Estimated by a model fitted to DFT

1. NbAs(001)/SrZn₂P₂(0001): surrogate r²SCAN+rVV10 (remark: this method failed a lab check: work of separation) work of separation 2.9 J m⁻²
2. Ni₅Ge₃(100)/Pd₁₃Te₃(100): surrogate r²SCAN+rVV10 work of separation 3.4 J m⁻²
3. P42/mnm MoO2(001) on Im-3m Cr(110): surrogate r²SCAN+rVV10 work of separation 3 J m⁻²
4. ZrSi(001)/RbLaO₂(0001): surrogate r²SCAN+rVV10 (remark: this method failed a lab check: work of separation) work of separation 0.3 J m⁻²
5. Mo₂B(101) covered by Cd(0001): surrogate r²SCAN+rVV10 (remark: this method has passed no lab check, and failed one on pairs that react) work of separation 2.4 J m⁻²
6. Ru₅Si₃(010)/VH₂(111): surrogate r²SCAN+rVV10 work of separation 2.9 J m⁻²
7. CaTi₂O₄(001)/Li₃Sb(100): surrogate r²SCAN+rVV10 (remark: this method failed a lab check: work of separation) work of separation 1.8 J m⁻²
8. MoN(101̄0)/LiPb(101̄1): surrogate r²SCAN+rVV10 work of separation 1.7 J m⁻²
9. BaMoO₃(100)/AlN(101̄0): surrogate r²SCAN+rVV10 (remark: this method failed a lab check: work of separation) work of separation 1.8 J m⁻²
10. Ba₅Ta₄O₁₅(0001)/MnTiO₃(011̄2): surrogate r²SCAN+rVV10 work of separation 0.8 J m⁻²
11. Ti₉Se₂(100)/TaAs(103): surrogate r²SCAN+rVV10 work of separation 3.8 J m⁻²
12. Cr(110) on B-ended Mo2B(001) (CuAl2 structure): surrogate r²SCAN+rVV10 (remark: this method has passed no lab check, and failed one on pairs that react) work of separation 4.9 J m⁻²
13. YZn(100)/NdS₂(100): surrogate r²SCAN+rVV10 (remark: this method failed a lab check: work of separation) work of separation 2 J m⁻²
14. Ba₃SnO(110)/MgTiO₃(011̄2): surrogate r²SCAN+rVV10 (remark: this method failed a lab check: work of separation) work of separation 0.9 J m⁻²
15. Ta₆S(001)/Ge(111): surrogate r²SCAN+rVV10 (remark: this method failed a lab check: work of separation) work of separation 3.4 J m⁻²
16. Ta-terminated tungsten carbide-type TaN(101̄1) covered by Al₃Sc(111): surrogate r²SCAN+rVV10 (remark: this method has passed no lab check, and failed one on pairs that react) work of separation 3.3 J m⁻²
17. Re(101̄0)/InGaN₂(010) [wurtzite (10-10)]: surrogate r²SCAN+rVV10 (remark: this method failed a lab check: work of separation) work of separation 2.9 J m⁻²
18. La₂BiO₂(101)/CaAg(111): surrogate r²SCAN+rVV10 work of separation 1.6 J m⁻²
19. YRh₂(111)/ErMg(110): surrogate r²SCAN+rVV10 work of separation 3 J m⁻²
20. Pt₂Si(101)/Pt₂Ge(101̄0): surrogate r²SCAN+rVV10 work of separation 3 J m⁻²
21. ScB₂(101̄1)/SiC(110) [F4̄3m]: surrogate r²SCAN+rVV10 (remark: this method failed a lab check: work of separation) work of separation 3.5 J m⁻²
22. Th(111)/RuSb₂(010): surrogate r²SCAN+rVV10 (remark: this method failed a lab check: work of separation) work of separation 2.5 J m⁻²
23. SrMoO₃(110) covered by Co(0001): surrogate r²SCAN+rVV10 (remark: this method has passed no lab check, and failed one on pairs that react) work of separation 2 J m⁻²
24. Bi₂Te₂S(0001)/tetragonal ZrO₂(101): surrogate r²SCAN+rVV10 work of separation 0.3 J m⁻²